Estimates, from a fitted model

For each compound: ML-estimated E_g [eV]; ML-estimated Debye temperature [K]
Cs2SnI5.42Cl0.58 is 1.3 100
Eu3AgO6 is 1.7 330
cubic Cu0.96Zn0.04I [No. 216] is 3.0 170
Hf0.52Ti0.48Se2 is 0.32 210
K2Nd3Sm2Er3Se13 is 1.8 210
CuO0.8S0.952N0.952Br0.2 is 2.4 250
hexagonal Tb6Mg(SnSe7)2 [No. 173] is 1.6 220
Gd3PSe3 is 1.5 240